Estimates, from a fitted model

# ML-estimated high-frequency dielectric constant; ML-estimated formation enthalpy [eV/atom]; ML-estimated bulk modulus [GPa]; ML-estimated Debye temperature Θ_D [kelvin]; ML-estimated temperature of fusion [K]
Na3NbS4 is 4.41, -1.27, 25.2, 240, 1078
Cs4Cu3F13 is 2.27, -2.29, 20.0, 180, 748
La0.88Y1.12Zr2O7 is 4.25, -3.86, 162, 540, 2495
Li0.99K0.01F is 1.93, -3.21, 67, 690, 1086
SeO (selenium monoxide) is 4.50, -0.55, 18.6, 190, 496
SnP2Se6 is 8.6, -0.21, 25.6, 170, 805
TbCaLaO4 is 4.06, -3.64, 112, 410, 2273
Sr2MnSbP is 9.4, -1.02, 42.1, 240, 1477
Si2Sb2Te4Se is 22.1, -0.23, 35.7, 180, 831
Cl2O (dichlorine monoxide) is 3.81, 0.02, 8.8, 160, 228
ZnSi4N6 is 4.16, -1.15, 207, 830, 2025
CdCl (cadmium monochloride) (F-43m) is 4.19, -0.97, 23.5, 150, 659
Gd3Fe5Se12 is 10.6, -1.01, 44.6, 210, 1338
LiYbTe2 is 8.1, -1.43, 39.5, 180, 1395
I2O7 is 3.90, -0.14, 28.2, 270, 465
GaAs0.2N0.8 is 6.4, -0.53, 155, 530, 1862
Al0.384La0.256In0.13Ga0.23N is 5.5, -1.18, 149, 520, 1886
KCuXeF5 is 2.61, -1.70, 20.7, 200, 620
Y2CdTe4 is 7.5, -1.30, 45.2, 170, 1533
S5P1.48B1.52 is 4.79, -0.41, 15.1, 240, 690
BrF (bromine monofluoride) is 3.67, -0.58, 9.6, 140, 250
CdKSb is 10.5, -0.46, 25.2, 180, 1027
Si3Mo3N10 is 6.4, -0.58, 103, 570, 1503
In0.7Al0.3As is 10.4, -0.38, 64, 270, 1277